Estimates for ideal, clean interfaces

At the surrogate r2SCAN+rVV10 level, InGaSb$_2$(100) [P-4m2] [zincblende (110)] with a Mo$_2$N(001) [I4$_1$/amd] overlayer (remark: this method failed a lab check: work of separation) shows an interfacial work of separation of 1.6 J/m2.

According to surrogate r2SCAN+rVV10, KSmS$_2$(0001) [R-3m] with a Cu$_3$AsS$_4$(010) [Pmn2$_1$] overlayer has an interfacial work of separation of 0.26 J/m2.

According to surrogate r2SCAN+rVV10, Im-3m Nb(110) on Fd-3m LaMg2(111) has an interfacial work of separation of 2.56 J/m2.

According to surrogate r2SCAN+rVV10, Fm-3m ScSe(100) on I4/mmm Ba2SnO4(001) (remark: this method failed a lab check: work of separation) has an interfacial work of separation of 0.7 J/m2.